Task: estimate the ML-r2SCAN+U+rVV10 and HSE06 result for F6 Ga1 Sn2 (No. 2).
Answer: RI 1.78

Task: estimate the ML-r²SCAN result for NaScZnO3 (P31m).
Answer: RI 1.92